formula, space group, case, theory, remark, result
orthorhombic Nb2ScZnN5, "Cmcm, #63", at T = 300 K, ML-r2SCAN meta-GGA, -, isotopically pure lattice thermal conductivity 6.7 W/(m K)
a-Sb28Se26Hf23As23, -, -, ML-r2SCAN meta-GGA, a learned potential made the glass, static dielectric constant 25.4
cubic C(100)/ZnP2(001) heterostructure, -, -, ML-r2SCAN+rVV10 with HSE06 band edges, -, valence offset (film less substrate) 0.05 eV
PdSn4/Ga2AsSb(110) Schottky junction, -, -, ML-r2SCAN with HSE06 band edges, this method failed a lab check, electron barrier 0.25 eV
cubic Al3K4Si3O12Cl, "P-43n, #218", -, ML-r2SCAN meta-GGA, -, electronic permittivity by r2SCAN 2.23
SrZn(CN2)2, Pbca, -, ML-HSE06 hybrid DFT, -, electronic permittivity 3.27
BaCu2(NO4)2, P21/c, at 300 K, ML-r2SCAN meta-GGA, -, isotopically pure lattice thermal conductivity 1.12 W/(m K)
hexagonal Ti4ScP5, "P6_3/mmc, #194", -, ML-r2SCAN+rVV10, -, shear modulus 93 GPa